About these data: all values are estimated by a machine-learned model of the named method and are neither calculated nor measured. Some random noise has been added.

With the ML-r2SCAN functional, the dopant segregation energy (best interface site relative to the semiconductor interior, negative if the interface is preferred) for an interface between ZrGe2 (C49) and Ge(110) containing a substitutional B atom (remark: an idealized interface) works out to -0.25 eV.
The entry for the Mn interstitial placed at the amorphous TiZrO4-on-Ge(001) interface (remark: an idealized interface; a learned potential made the glass) records the ML-r2SCAN interface segregation energy (lowest-energy interface site minus semiconductor bulk site) as -1.1 eV.
When interstitial Cr at the Er5Si3/Ge(001) interface (remark: an idealized interface) is treated with ML-r2SCAN, the interfacial dopant segregation energy is -3.4 eV.
With the ML-r2SCAN functional, the interface segregation energy (lowest-energy interface site minus semiconductor bulk site) for the Ti_i defect at the interface between RhGa (relaxed from COD 1540930) and SiGe(110) (remark: an idealized interface) works out to -2.0 eV.
Using ML-r2SCAN, we find that the segregation energy per dopant atom for an interface between Sr and Si(001) containing the C-on-Si substitution (remark: an idealized interface) is about -0.3 eV.
